Rough figures, taken from calculations and perturbed at random.

Within approximate r2SCAN+rVV10 with HSE06 band edges, the valence band discontinuity ΔE$_v$ (positive if higher in the bottom layer) for a bilayer with MoSi$_2$N$_4$ on top of HfNCl (remark: this method failed a lab check: barrier for holes) comes to -1.90 eV.
Note that the approximate r²SCAN E$_{seg}$ (relative to bulk GaN) for Sc in place of Al or Ga at the interface of Al0.25Ga0.75N on GaN(0001) (0.95×10¹⁴ per cm²) is about 0.0 eV.
According to approximate HSE06, the binding energy of the complex for F$_{\mathrm{O}}$ (q = +1) + V$_{\mathrm{O}}$ (q = +1) -> (F$_{\mathrm{O}}$-V$_{\mathrm{O}}$) (q = +2) (energy cost of separating the pair) for a pair made of an O vacancy and a F atom occupying an O lattice site in HfO$_2$ (No. 29) equals -0.26 eV.
For the binding energy of the complex for neutral pair from neutral constituents (energy cost of separating the pair) of a pair made of an Y atom occupying a Sn lattice site and a N atom occupying an O lattice site in tetragonal SnO (remark: N_O–Y_Sn(0) has rearranged away from the named sites), approximate HSE06 yields 0.3 eV.
System: nitrogen substituted for arsenic or phosphorus at the interface between In$_{0.5}$Al$_{0.5}$As and the InP(001) substrate (1.43 x 10^14 cm^-2); functional: approximate r²SCAN; energy of partitioning from InP into In$_{0.5}$Al$_{0.5}$As: about -0.42 eV.
The predicted conduction band discontinuity ΔE$_c$ (positive if higher in the top layer) for a bilayer with PtTe$_2$ on top of GaS, using approximate r2SCAN+rVV10 with HSE06 band edges, is -0.30 eV.
For Sb-doped Mo at 400 K, approximate r²SCAN gives the E$_{seg}$ at the most stable site as about -1.47 eV.
